{"compound": "In0.6875Al0.3125P/ZnSe0.9375Te0.0625 on GaAs(001)", "method": "ML-HSE06+SOC", "remark": "this method failed a lab check", "hole barrier from the first layer into the second [eV]": 0.20}
{"compound": "Zn12Fe3Rh2Li2", "space_group": "R-3m", "method": "ML-r2SCAN meta-GGA", "bulk modulus [GPa]": 108}
{"compound": "Ir3Sb/HfO2 interface", "method": "ML-r2SCAN meta-GGA", "remark": "a learned potential made the glass", "unrelaxed work of separation [J/m²]": 0.63}
{"compound": "VRh2Cu", "space_group": "Pmmn", "system": "Rh and Cu on each other's sites, charge: 0", "method": "ML-r2SCAN meta-GGA", "energy to exchange two nearby atoms [eV]": 0.38}
{"compound": "(101)-oriented MoCaO4 surface", "space_group": "I4_1/a", "system": "from the bulk band edges", "method": "ML-HSE06 hybrid DFT", "ionization energy [eV]": 7.29}
{"compound": "melt-quenched amorphous Se0.75Te0.17Al0.08", "method": "ML-r2SCAN+rVV10", "remark": "a learned potential made the glass", "density [g/cm³]": 4.49}
{"compound": "TbRbGeS4", "space_group": "P2_1", "method": "ML-r2SCAN+rVV10", "remark": "without LO-TO splitting", "highest zone-center phonon [cm⁻¹]": 429}
{"compound": "MgGeO3", "space_group": "Cmcm", "system": "interstitial lithium (Li_i)", "method": "ML-HSE06 hybrid DFT", "remark": "further charges may be stable", "transition level above valence band (+1/0) [eV]": 4.82}
{"compound": "Ba2CaB2O6", "space_group": "C2/m", "system": "substitutional carbon impurity at the oxygen site (C_O)", "method": "ML-HSE06 hybrid DFT", "remark": "further charges may be stable", "transition level above valence band (0/-1) [eV]": 3.47}
{"compound": "InBiSe3", "space_group": "R3m", "system": "interstitial hydrogen (H_i)", "method": "ML-DD-RSH-CAM", "remark": "further charges may be stable", "transition level above valence band (+1/0) [eV]": 1.23}
{"compound": "melt-quenched amorphous Sr0.58Ga0.29Ta0.13O1.34", "method": "ML-HSE06 hybrid DFT", "remark": "a learned potential made the glass", "predicted gap with tail states [eV]": 4.50}
{"compound": "Ba2O3", "space_group": "C2/m", "method": "ML-r2SCAN meta-GGA", "hole mass [m_e]": 3.02}
{"compound": "(100)-oriented GaP surface", "space_group": "F-43m", "system": "from the bulk band edges", "method": "ML-HSE06 hybrid DFT", "ionization energy [eV]": 5.29}
{"compound": "melt-quenched amorphous W0.49H0.37C0.08P0.06 (2.464 g/cc)", "method": "ML-r2SCAN+rVV10", "remark": "a learned potential made the glass", "Young's modulus [GPa]": 263}
{"compound": "K (110)/Ti-terminated Ti2SC (0001) interface", "method": "ML-r2SCAN+rVV10", "remark": "this method failed a lab check", "work of separation [J/m²]": 1.16}
{"compound": "betaII-CoLi2SiO4", "system": "Li–Co antisite pair, charge: 0", "method": "ML-r2SCAN+U", "energy to exchange two nearby atoms [eV]": 0.67}